# Approximate values from a learned model for real and hypothetical materials

We ran ML-r2SCAN+rVV10 with HSE06 band edges on Fm-3m Co<sub>2</sub>FeAl(100) on Pm-3m BaZrO<sub>3</sub>(100) (remark: this method failed a lab check) and found that its Φ<sub>Bn</sub> is 1.56 eV.
We ran ML-r²SCAN on the (110) facet of Al3 Ir2 Mn1 (Cmcm, no. 63) and found that its work function is 4.47 eV.
We ran ML-r2SCAN with HSE06 band edges on MgRh/ZnSe(001) (remark: this method failed a lab check) and found that its Φ<sub>Bn</sub> is 0.93 eV.
We ran ML-r2SCAN+rVV10 with HSE06 band edges on substitutional fluorine on the sulfur site in As1 S2 Sb2 (C2/m, no. 12) (in the growth environment that most promotes this defect) (remark: further charges may be stable) and found that its defect formation energy E^f for a mid-gap Fermi level is 0.57 eV.
When molybdenum dioxydifluoride (Cmcm, no. 63) (absolute temperature 300 K) is calculated with ML-r2SCAN+rVV10, the isotopically pure lattice thermal conductivity is 4.9 W/mK.
We ran ML-r²SCAN on the (0001) facet of ordered FeIr<sub>2</sub>In<sub>0.5</sub>Ga<sub>0.5</sub> (R-3m, no. 166) and found that its surface energy per unit area is 1.91 J/m^2.
We ran ML-r²SCAN on Al3 La1 Na4 O8 (Cm, no. 8) and found that its high-frequency dielectric constant is 2.78.
When a-SiO<sub>2</sub>/BiO_x/a-HfO<sub>2</sub> is calculated with ML-r²SCAN (remark: a learned potential made the glass; this method failed a lab check; the HfO2 is largely crystalline), the V<sub>t</sub> shift is -0.719 V.
When CsSr12InO10 (Cmce) is calculated with ML-GGA-PBEsol, the room-temperature resistivity is 51 uOhm cm.
When amorphous 51.6Al<sub>2</sub>O<sub>3</sub>·21.9SiO<sub>2</sub>·21.9HfO<sub>2</sub>·4.7Y<sub>2</sub>O<sub>3</sub> is calculated with ML-r2SCAN+rVV10 (remark: a learned potential made the glass), the per-atom formation energy is -3.30 eV/atom.
We ran ML-r2SCAN with HSE06 band edges on substitutional gold on the magnesium site in Mg3 O6 W1 (R-3, no. 148) (remark: further charges may be stable) and found that its charge-state transition level (0/-) referenced to the VBM is 2.93 eV.
We ran ML-r²SCAN on amorphous SiO2/HfO2 with an oxide layer of Pm, at 10.9×10¹⁴ cations/cm² (remark: a learned potential made the glass; this method failed a lab check; the HfO2 is largely crystalline) and found that its V<sub>t</sub> shift is -0.546 V.